Surrogate-model predictions

Immm CsS (010)/P3_121 AlPO4 (0001) / surrogate r2SCAN+rVV10 / work of separation: 1.3 J/m²
P4_2/mnm IrO2 (100)/P-6m2 MoP (10-11) / surrogate r2SCAN+rVV10 / work of separation: 3.5 J/m²
Pmmn TaNi3 (100)/Pnma YFeO3 (110) / surrogate r2SCAN+rVV10 (remark: this method failed a lab check: work of separation) / work of separation: 2.8 J/m²
P63/mmc Co(0001) on P213 CoSi(111) / surrogate r2SCAN+rVV10 / work of separation: 3.8 J/m²
I4/mcm Mo2B (211)/P-6m2 TaN (10-11) / surrogate r2SCAN+rVV10 / work of separation: 4.9 J/m²
I4_1/a BaMoO4 (112)/Pbam Bi2Al4O9 (001) / surrogate r2SCAN+rVV10 / work of separation: 0.5 J/m²
Ama2 Sr2SnS4 (010)/R-3c Ba3W2O9 (01-12) / surrogate r2SCAN+rVV10 / work of separation: 0.9 J/m²
Fm-3m VH2 (111)/I-42d AgGaTe2 (110) / surrogate r2SCAN+rVV10 (remark: this method failed a lab check: work of separation) / work of separation: 0.6 J/m²
P6_3/mmc Tc (0001)/P2/c ScNbO4 (110) / surrogate r2SCAN+rVV10 (remark: this method failed a lab check: work of separation) / work of separation: 1.5 J/m²
R-3m Bi3Se4 (0001)/Pm-3m PdCu3 (111) / surrogate r2SCAN+rVV10 / work of separation: 1.6 J/m²
Pm-3m LiTl (111)/Pm-3m YB6 (111) / surrogate r2SCAN+rVV10 / work of separation: 1.1 J/m²
Fm-3m Ag (111)/C2/m Pt3Si (10-1) / surrogate r2SCAN+rVV10 / work of separation: 2.4 J/m²
P2_1/m ZrS3 (001)/Fm-3m Rb2SnCl6 (110) / surrogate r2SCAN+rVV10 / work of separation: 0.2 J/m²
Fd-3m HfW2 (111)/Fm-3m ZrB12 (111) / surrogate r2SCAN+rVV10 / work of separation: 8.2 J/m²
Pnma NiSi(111) on P42/mnm CrO2(110) / surrogate r2SCAN+rVV10 / work of separation: 2.2 J/m²
Pmn2_1 WTe2 (001)/R3m InSe (0001) / surrogate r2SCAN+rVV10 (remark: this method failed a lab check: work of separation) / work of separation: 0.3 J/m²
P4/mbm Mo3B2 (201)/Pm-3m LuPd (110) / surrogate r2SCAN+rVV10 / work of separation: 3.4 J/m²
Fm-3m ZrN (100)/P6/mmm TiB2 (10-11) / surrogate r2SCAN+rVV10 / work of separation: 2.3 J/m²
Fddd Ag2SeO4(001) on R-3m Ba3V2O8(0001) / surrogate r2SCAN+rVV10 / work of separation: 0.5 J/m²
I-42d CuPN2 (100)/Fm-3m CeO2 (111) / surrogate r2SCAN+rVV10 / work of separation: 1.4 J/m²
I4_122 CdAs2 (100)/Pmn2_1 Ag3PSe4 (010) / surrogate r2SCAN+rVV10 / work of separation: 0.6 J/m²
Al (001) on TiAl-terminated Ti3AlN (001) / surrogate r2SCAN+rVV10 (remark: this method has passed no lab check, and failed one on pairs that react) / work of separation: 2.5 J/m²
Pmmn Cu3Al (100)/P6_3/mmc Ti (10-10) / surrogate r2SCAN+rVV10 / work of separation: 3.7 J/m²
Pm-3m YbHg (110)/P6_3/mmc NbSe2 (0001) / surrogate r2SCAN+rVV10 / work of separation: 2 J/m²
P4/mmm PdHg (111)/Pm-3m SrZrO3 (110) / surrogate r2SCAN+rVV10 (remark: this method failed a lab check: work of separation) / work of separation: 0.9 J/m²
Cu3Au (111) on SnO2 (100) / surrogate r2SCAN+rVV10 (remark: this method failed a lab check: a work of adhesion's change between two substrates) / work of separation: 1.3 J/m²
Pnma SrCaSi (001)/Pnma BaCl2 (001) / surrogate r2SCAN+rVV10 / work of separation: 1 J/m²
Fm-3m Co2MnGe (100)/R-3c Zr3O (10-11) / surrogate r2SCAN+rVV10 / work of separation: 4.4 J/m²
P6_3/mmc ScTe (10-10)/P6_322 Ni3N (0001) / surrogate r2SCAN+rVV10 / work of separation: 1.7 J/m²
Pnnm FeP2 (001)/I-42m Zr3GeO8 (101) / surrogate r2SCAN+rVV10 / work of separation: 1.9 J/m²
Im-3m Ta (110)/I4_1/amd YVO4 (110) / surrogate r2SCAN+rVV10 (remark: this method failed a lab check: work of separation) / work of separation: 2.2 J/m²
P6_3/mmc NbSe2 (0001)/R-3m RbErS2 (0001) / surrogate r2SCAN+rVV10 (remark: this method failed a lab check: work of separation) / work of separation: 0.4 J/m²